Approximate values from a learned model for real and hypothetical materials

With ML-HSE06 + spin-orbit coupling, we obtain for the Cd0.0625Mg0.9375S/Al0.8125Ga0.1875P0.875Sb0.125 heterojunction, pseudomorphic on Ge(110) (remark: this method failed a lab check) a valence band offset (first layer relative to the second layer) of -2.21 eV.

Calculations on LiTlBr4 (space group I-4, no. 82) with ML-r²SCAN+rVV10 yield a modulus of elasticity in shear of 4.75 GPa.

Calculations on Sr2Cu6Pd5 (space group I4/mmm) with ML-r²SCAN yield a modulus of elasticity in shear of 41.3 GPa.

With ML-r²SCAN, we obtain for amorphous SiO2/HfO2 with a mixed-oxide dipole layer (50% V, 50% U) (remark: a learned potential made the glass; this method failed a lab check; the HfO2 is largely crystalline) a V_th shift of -0.249 V.